Estimates, from a fitted model

For each compound: ML-estimated elastic stiffness constant C11 [GPa]; ML-estimated Debye temperature [kelvins]; ML-estimated thermal conductivity [W/mK]
K4Mg12Sn7 is 61, 257, 2.31
La1.8Sr0.2CuO4 is 250, 421, 2.76
Ce0.94Y0.06O2 is 382, 456, 9.3
F2 is 6.3, 157, 2.33
CsZnF3 (cesium zinc trifluoride) is 81, 272, 2.01
LaIn is 62, 184, 13.2
ErNNi2P2 (I4/mmm) is 273, 404, 14.2
SiSe (silicon monoselenide) is 83, 244, 7.0
Cu3Si (Fm-3m) is 207, 390, 90
Sn2B2O7 is 324, 560, 10.2
Ni2GeB2O is 279, 466, 20.8
Cr2Fe2SiB2 is 412, 692, 13.1
ordered Rb0.5Cs0.5F is 52, 197, 0.89
GdAl3(AuO3)4 is 267, 383, 4.35
TiMnNb is 232, 369, 17.4
Fe2.925Ca0.081Mg0.069Al1.615Nd0.285Si3O12 is 294, 688, 3.69
CrIrBe is 430, 464, 24.1
V3.77Ge0.23 is 246, 434, 14.2
Ta3Al2RuC is 376, 348, 5.8
RhCo2Pd is 281, 383, 85
MoSiV is 381, 554, 12.9
Nb3S2 (P4/mbm) is 247, 367, 10.0
NGa4 is 143, 320, 14.4